These calculated values have been blurred a little, so none is exact.

As for substitutional Sn on Ge or Si sites at the Si/Si0.75Ge0.25(001) heterointerface (sheet concentration of 0.41×10¹⁴ atoms/cm²) (remark: the alloy is an ordered stand-in), the shift of the band offsets (Si less Si0.75Ge0.25) with approximate r2SCAN comes out at 0.0 eV.
For Sb substituting for As or P at the In0.5Al0.5As/InP(001) interface (sheet concentration of 0.72×10¹⁴ atoms/cm²), we find the approximate r2SCAN shift of the band offsets (In0.5Al0.5As less InP) to be about 0.0 eV.
Result for Sb in place of As at the interface of Al0.25Ga0.75As on GaAs(001) (0.78×10¹⁴ per cm²), approximate r2SCAN level, shift of the band offsets (Al0.25Ga0.75As less GaAs): about -0.01 eV.
Density functional theory with approximate HSE06 puts the shift of the band offsets (Si0.5Ge0.5 less Si) for Si0.5Ge0.5 on (111) Si with Sn substitution for either Ge or Si at the interface (sheet concentration of 1.95×10¹⁴ atoms/cm²) (remark: the alloy is an ordered stand-in) at -0.01 eV.
Question: For O in an interfacial interstitial site of the Si0.5Ge0.5/Si(001) heterostructure (sheet concentration of 1.69×10¹⁴ atoms/cm²) (remark: the alloy is an ordered stand-in), what is the shift of the band offsets (Si0.5Ge0.5 less Si) in approximate r2SCAN? Answer: about 0.1 eV.
Approximate r2SCAN predicts the shift of the band offsets (GaAs less Ge) for Se_Ge at the GaAs/Ge(001) heterointerface (sheet concentration of 1.55×10¹⁴ atoms/cm²) to be 0.38 eV.
Applied to Sc substituting for Al or Ga at the Al0.25Ga0.75As/GaAs(001) interface (sheet concentration of 1.56×10¹⁴ atoms/cm²), approximate r2SCAN gives the shift of the band offsets (Al0.25Ga0.75As less GaAs) as about 0.01 eV.
Approximate r2SCAN shift of the band offsets (In0.5Al0.5As less In0.5Ga0.5As) for the In0.5Al0.5As/In0.5Ga0.5As(001) heterojunction with an interfacial Bi_As defect (sheet concentration of 0.72×10¹⁴ atoms/cm²): about 0.0 eV.
Density functional theory with approximate r2SCAN puts the shift of the band offsets (In0.5Ga0.5As less InP) for Sc in place of Ga or In at the interface of In0.5Ga0.5As on InP(001) (0.72×10¹⁴ per cm²) at 0.0 eV.
Question: For Si0.5Ge0.5 on (110) Si with Sn substitution for either Ge or Si at the interface (sheet concentration of 1.19×10¹⁴ atoms/cm²) (remark: the alloy is an ordered stand-in), what is the shift of the band offsets (Si0.5Ge0.5 less Si) in approximate r2SCAN? Answer: about 0.0 eV.
The approximate r2SCAN prediction for the shift of the band offsets (GaP less Si) of C_Si at the GaP/Si(001) heterointerface (sheet concentration of 0.84×10¹⁴ atoms/cm²) is about 0.0 eV.
When B substituting for Ga or In at the In0.5Ga0.5P/GaAs(001) interface (sheet concentration of 1.56×10¹⁴ atoms/cm²) is treated with approximate HSE06, the shift of the band offsets (In0.5Ga0.5P less GaAs) is about -0.01 eV.
Checked the approximate HSE06 shift of the band offsets (Ge less Si) for an interfacial Pb_Ge or Pb_Si defect in the Ge/Si(001) heterostructure (sheet concentration of 1.69×10¹⁴ atoms/cm²) and got -0.02 eV.
The approximate HSE06 functional places the shift of the band offsets (Si0.75Ge0.25 less Si) for Si0.75Ge0.25 on (001) Si with Sn substitution for either Ge or Si at the interface (sheet concentration of 1.69×10¹⁴ atoms/cm²) (remark: the alloy is an ordered stand-in) at about 0.01 eV.
The approximate r2SCAN number for the shift of the band offsets (Si0.5Ge0.5 less Si) of Si0.5Ge0.5 on (001) Si with C substitution for either Ge or Si at the interface (sheet concentration of 0.84×10¹⁴ atoms/cm²) (remark: the alloy is an ordered stand-in) is 0.0 eV.
For reference, the approximate r2SCAN shift of the band offsets (In0.25Ga0.75N less GaN) for the In0.25Ga0.75N/GaN(0001) heterojunction with an interfacial As_N defect (sheet concentration of 2.85×10¹⁴ atoms/cm²) is -0.1 eV.
Property: shift of the band offsets (In0.5Al0.5As less InP); system: Sc substituting for Al or In at the In0.5Al0.5As/InP(001) interface (sheet concentration of 1.43×10¹⁴ atoms/cm²); approximate HSE06 value: 0.00 eV.
